According to ML-r2SCAN+rVV10, Cs2LiLaCl6 (cesium lithium lanthanum chloride) (Fm-3m) has a bulk modulus of 24 GPa.
According to ML-r2SCAN+U, BiNiSc2O6 (P-1) has a G-modulus of 63 GPa.
According to ML-r2SCAN meta-GGA, a (01-15) slab of Ni3Pt3Pd intermetallic (R-3m) has a γ_surf of 1.8 J/m^2.
At the ML-r2SCAN meta-GGA level, Al1 B1 Ba2 F6 O2 (P2_1/c) (at 300 kelvin) shows a k_L (no isotope scattering) of 1.4 W m-1 K-1.
According to ML-r2SCAN+rVV10 with HSE06 band edges, CuPd(110) on MgCO3(10−14) (calcite structure) has an n-SBH of 3.0 eV.
At the ML-r2SCAN meta-GGA level, O dissolved in Ag at 400 K shows a free energy change per solute atom on segregation from the bulk to grain boundaries of -0.4 eV.
At the ML-r2SCAN+rVV10 level, the Sb2Se3(101) [Pnma]/SiO2(10-10) [P3_221] interface (remark: this method failed a lab check) shows a separation work of 1.1 J/m^2.
At the ML-PBEsol with spin–orbit coupling level, Au10 P6 Sn4 Te5 Tl9 (R-3m) shows a bulk resistivity at room temperature of 83 micro-ohm cm.
According to ML-HSE06 with spin–orbit coupling, the InSb0.0625As0.9375/Al0.875In0.125P interface grown on In0.125Al0.875Sb(001) (remark: this method failed a lab check) has a valence band lineup (InAs0.9375Sb0.0625 measured from In0.125Al0.875P) of 0.3 eV.
According to ML-r2SCAN with HSE06 band edges, Cr at the Si position (CrSi) in Ba3 O5 Si1 (I4/mcm) (remark: further charges may be stable) has a (−1/0) defect level above the top of the valence band of 3.0 eV.
At the ML-HSE06 hybrid DFT level, K3Ni2O6 (potassium nickel oxide) (C2) shows a predicted energy band gap of 2.2 eV.
At the ML-HSE06 hybrid DFT level, amorphous Si63Mg28Y9 oxide (remark: a learned potential made the glass) shows a predicted energy gap including band tails of 5.6 eV.
At the ML-r2SCAN with HSE06 band edges level, In2AsP(001) covered by Y2Au (remark: this method failed a lab check) shows an n-SBH of -0.4 eV.
According to ML-r2SCAN meta-GGA, As2 Ca5 O1 S1 (Cmc2_1) has an isotopically pure average lattice thermal conductivity at 300 K (r2SCAN, BTE) of 1.8 W m-1 K-1.
At the ML-r2SCAN meta-GGA level, a (20-21) slab of Sc2Tc3Ge (scandium technetium germanide) (P6_3/mmc) shows a vacuum work function of 3.9 eV.
According to ML-r2SCAN meta-GGA, the (10-1) surface of BaB2O4 (P21/c) has an ionization potential of 5.8 eV.
According to ML-r2SCAN with HSE06 band edges, interstitial As in Al4AsP3 (P-43m) (in the growth that favours it most) (remark: further charges may be stable) has a formation energy (E_F = E_g/2) of 3.7 eV.
According to ML-r2SCAN+rVV10, glassy Mo–H (69 at.% Mo and 31 at.% H, density 2.080 g/cm³) (remark: a learned potential made the glass) has an energy of formation ΔE_f of 0.3 eV atom⁻¹.
At the ML-r2SCAN+rVV10 level, glassy Si0.595N0.405:H (16 at.% H, density 2.340 g/cm³) (remark: a learned potential made the glass) shows an energy of formation ΔE_f of -0.5 eV atom⁻¹.
At the ML-r2SCAN+rVV10 level, the V2AlC(0001) [P6_3/mmc]/Ba2CaWO6(001) [I4/m] interface (remark: this method failed a lab check) shows a separation work of 2.2 J/m^2.
At the ML-HSE06 hybrid DFT level, glassy Ga–Ge–Se–S (25 at.% Ga, 25 at.% Ge, 21 at.% Se and 29 at.% S) (remark: a learned potential made the glass) shows a predicted band gap (tail states excluded) of 2.2 eV.
According to ML-r2SCAN meta-GGA, largely disordered PbRe deposited on HfO2, interfacial oxygen 7 nm⁻² (remark: a learned potential made the glass) has an unrelaxed W_sep of 2.0 J/m^2.
According to ML-r2SCAN meta-GGA, glassy Ga-In-Zn-O (cation ratio Ga:In:Zn = 42:29:29) (remark: a learned potential made the glass) has a static k value of 13.
According to ML-HSE06+D3, MnV4S8 (manganese vanadium sulfide) (P6_3/mmc) has a formation energy per atom of -1.1 eV atom⁻¹.
At the ML-r2SCAN meta-GGA level, a pair of S_Al and Al_S antisite defects in Al2 Ge1 S4 (Cccm) (charge: 0) shows an antisite pair formation energy (nearby sites) of 4.5 eV.
According to ML-r2SCAN with HSE06 band edges, InGaAs2(001) covered by NbB (remark: this method failed a lab check) has an n-SBH of 0.0 eV.
At the ML model of a dielectric-dependent hybrid with spin–orbit coupling level, β-AlGaO3/β-Al0.25In0.25Ga1.5O3 on β-Al0.75Ga1.25O3(001) (remark: this method failed a lab check) shows a valence band lineup (β-AlGaO3 measured from β-Al0.25In0.25Ga1.5O3) of -0.2 eV.
According to an ML model of a dielectric-dependent hybrid with spin–orbit coupling, the CaGeO3/LaAlO3 interface grown on BiAlO3(001) (remark: this method failed a lab check) has a valence band lineup (CaGeO3 measured from LaAlO3) of -0.3 eV.
According to ML-r2SCAN+rVV10 with HSE06 band edges, I41/amd SrCu2O2(100) on Fm-3m LiBr(100) has a valence band lineup (SrCu2O2 measured from LiBr) of 1.7 eV.
According to ML-r2SCAN+rVV10, glassy Ge–Te–Se–S (15 at.% Ge, 12 at.% Te, 33 at.% Se and 40 at.% S) (remark: a learned potential made the glass) has a mass density of 3.6 g/cc.
According to ML-r2SCAN meta-GGA, ZrTa on amorphous ZrO2 (remark: a learned potential made the glass; this method failed a lab check) has an eWF of 3.8 eV.
According to ML-r2SCAN meta-GGA, a neutral Zn vacancy in ZnIn2Se3 (P3m1) (Zn-rich) has a formation enthalpy of 1.8 eV.